{"formula": "AlSn22SbO48", "sg": "Cmm2", "xc": "ML-PBEsol, on the structure from r2SCAN", "ε∞": 4.45}
{"formula": "Ba3HfAs2O9", "sg": "C2", "xc": "ML-r2SCAN+U and HSE06", "ε∞": 3.83}
{"formula": "Sn4Pb4S9O3", "sg": "P63mc", "xc": "ML-HSE06", "ε∞": 7.33}
{"formula": "S5Sb2Si", "sg": "#14", "xc": "ML-HSE06", "ε∞": 6.49}
{"formula": "barium disilicate", "sg": "#227", "xc": "ML-HSE06", "ε∞": 2.80}
{"formula": "AsBr6CdK", "sg": "#149", "xc": "ML-r²SCAN", "r2SCAN-calculated ε_inf": 3.81}
{"formula": "AsMnO7SbZn", "sg": "#162", "xc": "ML-HSE06", "ε∞": 3.82}
{"formula": "Bi2F12IRb3", "sg": "#33", "xc": "ML-r²SCAN", "ε∞": 2.44}
{"formula": "BaAl2Ti2O8", "sg": "P-3", "xc": "ML-r²SCAN", "ε∞": 2.89}
{"formula": "ordered Nb0.5Ta0.5O2", "sg": "#109", "xc": "ML-PBEsol+U", "ε∞": 9.4}
{"formula": "Mg5Be7As8", "sg": "P-42m", "xc": "ML-r²SCAN", "r2SCAN-calculated ε_inf": 9.6}
{"formula": "samarium orthoniobate", "sg": "#15", "xc": "ML-HSE06", "ε∞": 4.24}